Estimates for ideal, clean interfaces

| Compound | Theory | Remark | Ideal work of separation [J/m^2] |
|---|---|---|---|
| Cu (110) (Fm-3m)/LuNiSb (110) (F-43m) interface | surrogate r2SCAN+rVV10 | this method failed a lab check: work of separation | 2.74 |